Values estimated by a neural network for real and hypothetical materials.

ML-r2SCAN+U run on Ca7V8ZnO24 (No. 88), calculated at 300 K finished: isotopically pure lattice thermal conductivity = 4 W/(m K)
ML-DFT (r2SCAN) run on BaCd3SeO3 (No. 99), temperature: 300 finished: mean lattice thermal conductivity with one isotope of each element at 300 K by the Boltzmann equation in r2SCAN = 1.8 W/(m K)
ML-r2SCAN+rVV10 run on InAsSe (No. 55), temperature: 300 finished: mean lattice thermal conductivity with one isotope of each element at 300 K by the Boltzmann equation in r2SCAN = 5 W/(m K)
ML-DFT (r2SCAN) run on ZnCuMo2N4 (No. 5), calculated at 300 K finished: isotopically pure lattice thermal conductivity = 10 W/(m K)
ML-DFT (r2SCAN) run on Ga4Cu4Ge2Se9S2 (No. 121), calculated at 300 K finished: isotopically pure lattice thermal conductivity = 5 W/(m K)
ML-DFT (r2SCAN) run on BaCa2(VO4)2 (No. 14), calculated at 300 K finished: isotopically pure lattice thermal conductivity = 1.1 W/(m K)
ML-r2SCAN+rVV10 run on LiCu9As8Se14S4 (No. 2), calculated at 300 K finished: isotopically pure lattice thermal conductivity = 1.0 W/(m K)
ML-r2SCAN+rVV10 run on BiAlSeF4 (No. 82), calculated at 300 K finished: isotopically pure lattice thermal conductivity = 1.0 W/(m K)
ML-DFT (r2SCAN) run on ScOCl (scandium oxychloride) (No. 129), calculated at 300 K finished: isotopically pure lattice thermal conductivity = 7 W/(m K)
ML-r2SCAN+rVV10 run on Ag2In2TeSe3 (No. 5), calculated at 300 K finished: isotopically pure lattice thermal conductivity = 0.7 W/(m K)
ML-DFT (r2SCAN) run on SrLaBO4 (No. 11), calculated at 300 K finished: isotopically pure lattice thermal conductivity = 2.5 W/(m K)
ML-DFT (r2SCAN) run on MgSe (magnesium selenide) (No. 140), calculated at 300 K finished: isotopically pure lattice thermal conductivity = 6 W/(m K)
ML-r2SCAN+rVV10 run on Ba15TiO17 (No. 25), calculated at 300 K finished: isotopically pure lattice thermal conductivity = 1.5 W/(m K)
ML-r2SCAN+rVV10 run on Ba2La2Se5 (No. 64), calculated at 300 K finished: isotopically pure lattice thermal conductivity = 1.3 W/(m K)
ML-r2SCAN+U run on Mn2V3S6O25 (P21/m), at 300 K finished: isotopically pure lattice thermal conductivity = 1.6 W/(m K)
ML-DFT (r2SCAN) run on RbHSO4 (rubidium hydrogen sulfate) (No. 7), calculated at 300 K finished: isotopically pure lattice thermal conductivity = 0.7 W/(m K)
ML-r2SCAN+rVV10 run on CaCd2BeS4 (No. 121), temperature: 300 finished: mean lattice thermal conductivity with one isotope of each element at 300 K by the Boltzmann equation in r2SCAN = 4 W/(m K)
ML-r2SCAN+rVV10 run on La2V3TcO14 (No. 62), calculated at 300 K finished: isotopically pure lattice thermal conductivity = 1.1 W/(m K)
ML-DFT (r2SCAN) run on SbAs2N6 (No. 205) finished: mean lattice thermal conductivity with one isotope of each element at 300 K by the Boltzmann equation in r2SCAN = 2.1 W/(m K)
ML-DFT (r2SCAN) run on BaSrOSe (Pca21), at 300 K finished: isotopically pure lattice thermal conductivity = 2.2 W/(m K)
ML-r2SCAN+rVV10 run on CdGe6Te7 (No. 160) finished: mean lattice thermal conductivity with one isotope of each element at 300 K by the Boltzmann equation in r2SCAN = 1.2 W/(m K)
ML-r2SCAN+U run on SrMg2F6 (P-31m), at 300 K finished: isotopically pure lattice thermal conductivity = 6 W/(m K)
ML-r2SCAN+rVV10 run on Ca2PbSnTe4 (No. 166), temperature: 300 finished: mean lattice thermal conductivity with one isotope of each element at 300 K by the Boltzmann equation in r2SCAN = 1.6 W/(m K)
ML-DFT (r2SCAN) run on CaCl2O2 (No. 164), calculated at 300 K finished: isotopically pure lattice thermal conductivity = 2.7 W/(m K)
ML-r2SCAN+rVV10 run on FeS (P4/nmm), at 300 K finished: isotopically pure lattice thermal conductivity = 10 W/(m K)
ML-r2SCAN+U run on Al2GaBF12 (Cc), at 300 K finished: isotopically pure lattice thermal conductivity = 3 W/(m K)
ML-DFT (r2SCAN) run on Sr3Os2O3S4 (No. 173), calculated at 300 K finished: isotopically pure lattice thermal conductivity = 1.7 W/(m K)
ML-DFT (r2SCAN) run on ZnSiN2 (Pna21) finished: mean lattice thermal conductivity with one isotope of each element at 300 K by the Boltzmann equation in r2SCAN = 56 W/(m K)
ML-r2SCAN+rVV10 run on Ga8Sn2Sb3Te2P (No. 70), temperature: 300 finished: mean lattice thermal conductivity with one isotope of each element at 300 K by the Boltzmann equation in r2SCAN = 6 W/(m K)
ML-DFT (r2SCAN) run on ScHfTaO6 (No. 193) finished: mean lattice thermal conductivity with one isotope of each element at 300 K by the Boltzmann equation in r2SCAN = 7 W/(m K)
ML-r2SCAN+rVV10 run on MgGa2O4 (R-3m), at 300 K finished: isotopically pure lattice thermal conductivity = 32 W/(m K)
ML-DFT (r2SCAN) run on Ba2CaCuGa2F14 (No. 15), calculated at 300 K finished: isotopically pure lattice thermal conductivity = 1.3 W/(m K)